Estimated by a model fitted to DFT

| formula | functional | remark | work of separation [J/m²] |
|---|---|---|---|
| Be(0001) in contact with wurtzite-structured AlN(112̄0) | ML-predicted r²SCAN+rVV10 | this method failed its lab check | 1.76 |
| Cu(100) covered by Nb₃Te(100) | ML-predicted r²SCAN+rVV10 | - | 3.01 |
| Bi₄Te₃(101̄4) covered by CuPN₂(100) | ML-predicted r²SCAN+rVV10 | - | 1.35 |
| MgSb₂O₆(001) covered by Al(100) | ML-predicted r²SCAN+rVV10 | this method failed a lab check: work of separation | 4.61 |
| Pt(111) covered by NbTe₄(111) | ML-predicted r²SCAN+rVV10 | - | 2.1 |
| Na₂PtO₂(010) covered by Nb₅B₆(010) | ML-predicted r²SCAN+rVV10 | this method failed a lab check: work of separation | 2.66 |
| Fm-3m LaSb(100) on Im-3m W(110) | ML-predicted r²SCAN+rVV10 | - | 2.36 |
| Ta₂C(011̄1) covered by NiSi(111) | ML-predicted r²SCAN+rVV10 | - | 4.43 |
| Sr₃P₂O₈(011̄5) covered by FeSn(202̄1) | ML-predicted r²SCAN+rVV10 | this method failed a lab check: work of separation | 0.82 |
| P213 CoSi(100) on Fm-3m ZrN(100) | ML-predicted r²SCAN+rVV10 | - | 2.93 |
| CaMg₂N₂(101̄1) covered by IrO₂(101) | ML-predicted r²SCAN+rVV10 | this method failed a lab check: work of separation | 2.2 |
| trigonal GeO₂(101̄1) covered by NbB(010) | ML-predicted r²SCAN+rVV10 | this method failed a lab check: work of separation | 3.35 |
| NiMnSb(100) covered by CuAl₂(110) | ML-predicted r²SCAN+rVV10 | - | 2.97 |
| ThRh₃(110) covered by YB₆(110) | ML-predicted r²SCAN+rVV10 | - | 5.37 |
| SrMg₂Sb₂(0001) covered by Ta₄N₅(100) | ML-predicted r²SCAN+rVV10 | this method failed a lab check: work of separation | 1.34 |
| ZrS₃(001) covered by Be(101̄0) | ML-predicted r²SCAN+rVV10 | this method failed a lab check: work of separation | 1.32 |
| TlBiTe₂(0001) covered by Sm₂O₂Te(103) | ML-predicted r²SCAN+rVV10 | - | 0.34 |
| Au(111) covered by Nb₄N₅(001) | ML-predicted r²SCAN+rVV10 | - | 1.71 |
| NaMgF₃(101) covered by TiGa₃(001) | ML-predicted r²SCAN+rVV10 | this method failed a lab check: work of separation | 1 |
| Re(101̄1) covered by NiB(010) | ML-predicted r²SCAN+rVV10 | - | 4.57 |
| Bi₂GeO₅(100) covered by Pd₇Se₂(101̄) | ML-predicted r²SCAN+rVV10 | this method failed a lab check: work of separation | 1.18 |
| Pt(110) covered by Ti₈Se₃(001) | ML-predicted r²SCAN+rVV10 | - | 4.91 |
| InGaN₂(010) [wurtzite (10-10)] covered by FeAl₆(001) | ML-predicted r²SCAN+rVV10 | this method failed a lab check: work of separation | 2.45 |
| P21/m HfTe3(001) on Im-3m V(100) | ML-predicted r²SCAN+rVV10 | - | 2.06 |
| La(001) in contact with scheelite-structured CaWO₄(112) | ML-predicted r²SCAN+rVV10 | this method failed a lab check: a work of adhesion's change between two substrates | 1.19 |
| Pd(111) in contact with B-terminated rhombohedral MoB2-structured MoB₂(0001) | ML-predicted r²SCAN+rVV10 | this method has passed no lab check, and failed one on pairs that react | 3.94 |
| HfMo₂(100) covered by Hf(0001) | ML-predicted r²SCAN+rVV10 | - | 4.37 |
| NaLuS₂(101̄4) covered by La₂BiO₂(101) | ML-predicted r²SCAN+rVV10 | this method failed a lab check: work of separation | 0.92 |
| Pmmn Cu3Al(100) on R-3 ZnSnF6(01-12) | ML-predicted r²SCAN+rVV10 | this method failed a lab check: work of separation | 0.5 |
| Pm-3m MgPd(100) on R-3m Ca2PI(10-14) | ML-predicted r²SCAN+rVV10 | this method failed a lab check: work of separation | 1.61 |
| hexagonal YSi₂(101̄1) covered by Mo₂N(100) | ML-predicted r²SCAN+rVV10 | - | 2.28 |
| BiFeO₃(112̄0) covered by Ti₂GaN(0001) | ML-predicted r²SCAN+rVV10 | this method failed a lab check: work of separation | 5.08 |